compound	symmetry	system	functional	remark	IP [eV]
Ca6Dy4As6O3 (151)	C2/m, no. 12	-	ML-r²SCAN	4f levels left out	3.54
Cu2HgSiTe2Se2 (30-1)	C2, no. 5	-	ML-r2SCAN+rVV10	-	5.05
Li3B3C20 (100)	Pm-3n, no. 223	-	ML-r²SCAN	-	4.86
BiRhTe (100)	P213, no. 198	-	ML-r²SCAN	-	4.67
Mo2Se3S4	C2	(30-1) surface	ML-r2SCAN+rVV10	-	5.38
Mg3Ga2S6 (10-17)	R3, no. 146	-	ML-r2SCAN+rVV10	-	6.24
melilite-type Na2ZnV2O7 (001)	-	-	ML-r2SCAN+U	-	5.51
RbNbB2O6 (010)	Pmn21, no. 31	-	ML-r²SCAN	-	6.32
TaRe5Te8 (101)	P1, no. 1	-	ML-r²SCAN	-	4.83
Li5HfP3 (100)	C2/c, no. 15	-	ML-r²SCAN	-	4.01
BaSrCaSeO6	F-43m	(331) surface	ML-r²SCAN	-	4.55
Sc4Bi2S9 (100)	Cm, no. 8	-	ML-r2SCAN+rVV10	-	5.81
Y3Zr2BiSb2O15	P21/c	(12-1) surface	ML-r²SCAN	-	6.29
LiIn2PSe2 (001)	I-4m2, no. 119	-	ML-r2SCAN+rVV10	-	4.77
UMoO6	I4/mmm	(110) surface	ML-r²SCAN	-	8.05
Y3AsSe3	I4132	(100) surface	ML-r²SCAN	-	4.89